Predictions of a model fitted to DFT for materials that may not exist (not calculations).

ML-r²SCAN gives K6PdPb2 in R-3m an estimated band gap Eg of 0.00 eV.

ML-r²SCAN gives Ho12Bi5Pt2 in P-62m (remark: 4f levels left out) an estimated band gap Eg of 0.00 eV.

ML-r²SCAN predicts that Sr3Au8Sn3 in Pnnm has an estimated band gap Eg of 0.00 eV.

ML-r²SCAN predicts that PbCuO2 in I41/amd has an estimated band gap Eg of 0.87 eV.

ML-r2SCAN+rVV10 gives AgTeSe4 in R-3m an estimated band gap Eg of 0.00 eV.

ML-r²SCAN gives Re2Co2AgZn5 in P4/mbm an estimated band gap Eg of 0.00 eV.

ML-r²SCAN gives PrOs4Si2 in Cmmm (remark: 4f levels left out) an estimated band gap Eg of 0.00 eV.

ML-r2SCAN+rVV10 predicts that C2H7NO2S in P21/c has an estimated band gap Eg of 6.18 eV.

ML-r²SCAN predicts that CaNPd6 in P63/mmc has an estimated band gap Eg of 0.00 eV.

ML-optB86b-vdW gives Er5BS4 in I4/m (remark: 4f levels left out) an estimated band gap Eg of 0.00 eV.

ML-r²SCAN predicts that Ni5Pt6Zn in Cmmm has an estimated band gap Eg of 0.00 eV.

ML-r²SCAN predicts that MnCoSiIr in P4/nmm has an estimated band gap Eg of 0.00 eV.